Rough figures, taken from calculations and perturbed at random

Task: estimate the approximate HSE06 result for a C_O-C_O pair in polar orthorhombic hafnium oxide (space group Pca21, #29) (remark: a level of C_O–C_O may be missing).
Answer: (−1/−2) double acceptor level below the conduction band 1.81 eV